At the ML-DFT (PBEsol) level, a neutral antimony monovacancy (V_Sb) in ScPdSb in Amm2 (Sb-rich) shows an E_f of 3.16 eV.
According to ML-r2SCAN meta-GGA, La2CuFe7 in Cm has a bulk modulus B of 88 GPa.
At the ML-r2SCAN+rVV10 level, Hf2ZrAs6 in I4/mcm shows a plasma energy of 4.56 eV.
According to ML-r2SCAN meta-GGA, SiHg3Se3S2 in R3c has a mean κ_lat at room temperature with no phonon–isotope scattering (r2SCAN phonon BTE) of 0.38 W/(m K).
According to ML-r2SCAN meta-GGA, an isolated Ca impurity in arsenic (As) in Pm-3n has an enthalpy of solution from the pure element of -1.43 eV.
According to ML-r2SCAN meta-GGA, ZnAgAsSO3 in P-1 (remark: without LO-TO splitting) has a highest phonon wavenumber at q = 0 (without LO–TO splitting) of 866 1/cm.
At the ML model of a dielectric-dependent hybrid with spin–orbit coupling level, a β-Ga0.75Al1.25O3/β-Ga1.75In0.25O3 heterostructure, coherently strained to (−201)-oriented β-Ga2O3 (remark: this method failed a lab check) shows a valence band offset Ev(β-Al1.25Ga0.75O3) − Ev(β-In0.25Ga1.75O3) of -0.40 eV.
At the ML-r2SCAN meta-GGA level, Si3Pd3Pb2O12 in C2/m shows an estimated band gap Eg of 0.85 eV.
At the ML model of a dielectric-dependent hybrid with spin–orbit coupling level, a Bi0.5La0.5ScO3/K0.5Na0.5Ta0.5Nb0.5O3 heterostructure, coherently strained to (001)-oriented Ba0.5Sr0.5HfO3 (remark: this method failed a lab check) shows a conduction band offset Ec(K0.5Na0.5Ta0.5Nb0.5O3) − Ec(La0.5Bi0.5ScO3) of -1.16 eV.
At the ML-r2SCAN+rVV10 level, C8H15ClN2O in P-1 shows an electron effective mass m* of 5.6 m_e.
At the ML-r2SCAN meta-GGA level, PtMoO4 in P42/m (at 300 K) shows a lattice thermal conductivity κ_pure of isotopically pure material of 12.7 W/(m K).
At the ML-r2SCAN+rVV10 level, Pnma GeS(001) on P4/ncc Sr3SiO5(110) (remark: this method failed a lab check) shows an interface separation energy of 0.90 J/m^2.
At the ML-r2SCAN+rVV10 level, P-3m1 HfS2 (0001) on a C2/m As2S3 (001) substrate (remark: this method failed a lab check) shows an interface separation energy of 0.24 J/m^2.
According to ML-r2SCAN meta-GGA, a Cu3Tc electrode on a-HfSiO4 (remark: a learned potential made the glass) has an unrelaxed W_sep of 0.77 J/m^2.
According to ML-HSE06 with spin–orbit coupling, Ge/Zn0.3125Mg0.6875S0.875Te0.125 on Si0.65625Ge0.34375(110) (remark: this method failed a lab check) has a conduction band offset Ec(Zn0.3125Mg0.6875S0.875Te0.125) − Ec(Ge) of 0.26 eV.
At the ML-HSE06 hybrid DFT level, Al3V4BW4O24 in P212121 shows a high-frequency dielectric constant ε∞ of 4.68.
At the ML-r2SCAN, quasi-harmonic to first order level, CdRb4O3 in P63/mmc shows a mean linear thermal expansion coefficient at room temperature from r2SCAN of 24.4 10⁻⁶/K.
At the ML-r2SCAN meta-GGA level, BaAl4Sb2O12 in I4/m shows a hole effective mass of 2.20 m_e.
At the ML-r2SCAN+rVV10 level, In2O3-ZnO-B2O3 glass (31 mol% In2O3 and 6.9 mol% B2O3, balance ZnO) (remark: a learned potential made the glass) shows an energy of formation from the elements of -1.77 eV per atom.
According to ML-HSE06 on a learned potential's paths, In migration by the vacancy mechanism in GaIn3P4 in P-43m (charge: 3, path: the easiest) has a migration energy of 1.71 eV.
According to ML-r2SCAN+rVV10, a neutral Te vacancy in Cs2ZnGeTe4 in I-42m (Te-rich) has an E_f of 1.47 eV.
At the ML-r2SCAN meta-GGA level, the (110) facet of ordered Cs1.5Na0.5Sb in C2/c shows a surface energy per unit area of 0.21 J/m^2.
At the ML-r2SCAN meta-GGA level, Ni5Ga6O14 in Cmc21 shows a bulk modulus B of 183 GPa.
At the ML-r2SCAN+rVV10 level, W(110) on CaSnO3(001) (orthorhombic perovskite structure) (remark: this method failed a lab check) shows a work of interfacial separation per unit area of 3.27 J/m^2.